Values estimated by a neural network for known or invented materials (not simulated directly).

a-Ge₁₇Te₂₆Se₅₇ (at.%) | ML-r²SCAN+rVV10 (remark: a learned potential made the glass) | formation energy: -0.06 eV/atom
a-Ga₄₀Ge₇Se₅₃ (at.%) | ML-r²SCAN+rVV10 (remark: a learned potential made the glass) | formation energy: -0.52 eV/atom
a-SiO₂–Nb₂O₅ (69.3 mol% SiO₂, 30.7 mol% Nb₂O₅) | ML-r²SCAN+rVV10 (remark: a learned potential made the glass) | formation energy: -2.89 eV/atom
a-SiO₂–HfO₂ (67 mol% SiO₂, 33 mol% HfO₂) | ML-r²SCAN+rVV10 (remark: a learned potential made the glass) | formation energy: -3.17 eV/atom
a-Co₇₀Fe₁₈B₁₂ (at.%) | ML-r2SCAN meta-GGA (remark: a learned potential made the glass) | formation energy: 0.05 eV/atom
a-Al₄₂Ga₁₀As₂₈Se₂₀ (at.%) | ML-r²SCAN+rVV10 (remark: a learned potential made the glass) | formation energy: -0.51 eV/atom
a-Si₃₁Te₅₆S₁₃ (at.%) | ML-r²SCAN+rVV10 (remark: a learned potential made the glass) | formation energy: -0.09 eV/atom
amorphous Zr37Y35Au15Al13 | ML-r2SCAN meta-GGA (remark: a learned potential made the glass) | formation energy: -0.24 eV/atom
a-Ge₁₈Te₅₅Se₂₇ (at.%) | ML-r²SCAN+rVV10 (remark: a learned potential made the glass) | formation energy: 0.00 eV/atom
a-Co₇₂Hf₁₆Si₁₂ (at.%) | ML-r2SCAN meta-GGA (remark: a learned potential made the glass) | formation energy: -0.15 eV/atom
a-W₁₂Te₈₈ (at.%) | ML-r²SCAN+rVV10 (remark: a learned potential made the glass) | formation energy: 0.05 eV/atom
a-WO₃–Sc₂O₃–Ta₂O₅ (73.4 mol% WO₃, 14.6 mol% Sc₂O₃, 12 mol% Ta₂O₅) | ML-r²SCAN+rVV10 (remark: a learned potential made the glass) | formation energy: -2.67 eV/atom